1. amorphous Sr54In21Si19Ge6 alloy: ML-r2SCAN with HSE06's shift (remark: a learned potential made the glass; this method failed a lab check) predicted Tauc gap energy ET 1.6 eV
2. a-Bi2O3-Ta2O5 (45 mol% Ta2O5, balance Bi2O3): ML-r2SCAN with HSE06's shift (remark: a learned potential made the glass; this method failed a lab check) predicted Tauc gap energy ET 3.9 eV
3. a-HfO2-TeO2 (33 mol% TeO2, balance HfO2): ML-r2SCAN with HSE06's shift (remark: a learned potential made the glass; this method failed a lab check) predicted Tauc gap energy ET 4.1 eV
4. a-Al2O3-PbO-ZrO2 (34.7 mol% PbO and 26.4 mol% ZrO2, balance Al2O3): ML-r2SCAN with HSE06's shift (remark: a learned potential made the glass; this method failed a lab check) predicted Tauc gap energy ET 4.0 eV
5. amorphous SiO2/Al2O3-doped HfO2 (8.2 mol% SiO2 and 2 mol% Al2O3): ML-r2SCAN with HSE06's shift (remark: a learned potential made the glass; this method failed a lab check) predicted Tauc gap energy ET 5.6 eV
6. a-Si0.69La0.31O0.81N0.69: ML-r2SCAN with HSE06's shift (remark: a learned potential made the glass; this method failed a lab check) predicted Tauc gap energy ET 4.5 eV
7. a-SiO2-In2O3-ZnO-Al2O3 (19.1 mol% In2O3, 13.6 mol% ZnO and 4.3 mol% Al2O3, balance SiO2): ML-r2SCAN with HSE06's shift (remark: a learned potential made the glass; this method failed a lab check) predicted Tauc gap energy ET 3.9 eV
8. amorphous Sc88Ti12 oxide: ML-r2SCAN with HSE06's shift (remark: a learned potential made the glass; this method failed a lab check) predicted Tauc gap energy ET 4.6 eV
9. a-HfO2-La2O3-Al2O3-B2O3 (17.5 mol% La2O3, 9.7 mol% Al2O3 and 2.6 mol% B2O3, balance HfO2): ML-r2SCAN with HSE06's shift (remark: a learned potential made the glass; this method failed a lab check) predicted Tauc gap energy ET 5.6 eV
10. a-Si0.88Al0.12O0.56N0.92: ML-r2SCAN with HSE06's shift (remark: a learned potential made the glass; this method failed a lab check) predicted Tauc gap energy ET 5.0 eV
11. amorphous Si90Ti10 oxynitride with 7% N: ML-r2SCAN with HSE06's shift (remark: a learned potential made the glass; this method failed a lab check) predicted Tauc gap energy ET 4.5 eV
12. a-SiO2-HfO2-Al2O3 (34.6 mol% HfO2 and 4.7 mol% Al2O3, balance SiO2): ML-r2SCAN with HSE06's shift (remark: a learned potential made the glass; this method failed a lab check) predicted Tauc gap energy ET 6.2 eV
13. a-SiO2-ZrO2-BaO (27 mol% ZrO2 and 16 mol% BaO, balance SiO2): ML-r2SCAN with HSE06's shift (remark: a learned potential made the glass; this method failed a lab check) predicted Tauc gap energy ET 5.8 eV
14. a-La0.8Mg0.2O0.97N0.29: ML-r2SCAN with HSE06's shift (remark: a learned potential made the glass; this method failed a lab check) predicted Tauc gap energy ET 3.0 eV
15. a-S40Te36Ge24: ML-r2SCAN with HSE06's shift (remark: a learned potential made the glass; this method failed a lab check) predicted Tauc gap energy ET 1.0 eV
16. a-Hf0.87Al0.13O1.24N0.46: ML-r2SCAN with HSE06's shift (remark: a learned potential made the glass; this method failed a lab check) predicted Tauc gap energy ET 3.8 eV
17. a-SiO2-K2O-B2O3 (16.9 mol% K2O and 13 mol% B2O3, balance SiO2): ML-r2SCAN with HSE06's shift (remark: a learned potential made the glass; this method failed a lab check) predicted Tauc gap energy ET 6.6 eV
18. a-Ta2O5-Sc2O3-SrO-In2O3 (29.4 mol% Ta2O5, 21.8 mol% Sc2O3 and 16.8 mol% In2O3, balance SrO): ML-r2SCAN with HSE06's shift (remark: a learned potential made the glass; this method failed a lab check) predicted Tauc gap energy ET 4.9 eV
19. a-S68Se18Zn14: ML-r2SCAN with HSE06's shift (remark: a learned potential made the glass; this method failed a lab check) predicted Tauc gap energy ET 1.9 eV
20. a-SiO2-HfO2-Al2O3-Y2O3 (32.1 mol% HfO2, 13 mol% Al2O3 and 10.5 mol% Y2O3, balance SiO2): ML-r2SCAN with HSE06's shift (remark: a learned potential made the glass; this method failed a lab check) predicted Tauc gap energy ET 6.1 eV
21. a-TeO1.24N0.51: ML-r2SCAN with HSE06's shift (remark: a learned potential made the glass; this method failed a lab check) predicted Tauc gap energy ET 2.8 eV
22. a-Se77As15Ge8: ML-r2SCAN with HSE06's shift (remark: a learned potential made the glass; this method failed a lab check) predicted Tauc gap energy ET 1.6 eV
23. a-Ge32S32Te32As4: ML-r2SCAN with HSE06's shift (remark: a learned potential made the glass; this method failed a lab check) predicted Tauc gap energy ET 0.9 eV
24. amorphous Ta63Al37 oxide: ML-r2SCAN with HSE06's shift (remark: a learned potential made the glass; this method failed a lab check) predicted Tauc gap energy ET 4.8 eV
25. amorphous Hf41Al32Si15La12 oxide: ML-r2SCAN with HSE06's shift (remark: a learned potential made the glass; this method failed a lab check) predicted Tauc gap energy ET 5.9 eV
26. a-Zr0.55Hf0.32Si0.07Al0.06O0.79N0.79: ML-r2SCAN with HSE06's shift (remark: a learned potential made the glass; this method failed a lab check) predicted Tauc gap energy ET 3.2 eV
27. a-HfO2-TiO2-Al2O3 (33.5 mol% TiO2 and 15.6 mol% Al2O3, balance HfO2): ML-r2SCAN with HSE06's shift (remark: a learned potential made the glass; this method failed a lab check) predicted Tauc gap energy ET 4.3 eV
28. a-Al2O3-Ta2O5 (38 mol% Ta2O5, balance Al2O3): ML-r2SCAN with HSE06's shift (remark: a learned potential made the glass; this method failed a lab check) predicted Tauc gap energy ET 4.9 eV
29. amorphous Na2O/Ta2O5-doped HfO2 (3.7 mol% Na2O and 2.7 mol% Ta2O5): ML-r2SCAN with HSE06's shift (remark: a learned potential made the glass; this method failed a lab check) predicted Tauc gap energy ET 5.3 eV
30. a-SiO2-MgO-HfO2 (35 mol% MgO and 8 mol% HfO2, balance SiO2): ML-r2SCAN with HSE06's shift (remark: a learned potential made the glass; this method failed a lab check) predicted Tauc gap energy ET 6.3 eV
31. a-PbO-TeO2 (43 mol% TeO2, balance PbO): ML-r2SCAN with HSE06's shift (remark: a learned potential made the glass; this method failed a lab check) predicted Tauc gap energy ET 3.3 eV
32. a-HfO2-Ta2O5-WO3 (15.6 mol% Ta2O5 and 12.7 mol% WO3, balance HfO2): ML-r2SCAN with HSE06's shift (remark: a learned potential made the glass; this method failed a lab check) predicted Tauc gap energy ET 4.4 eV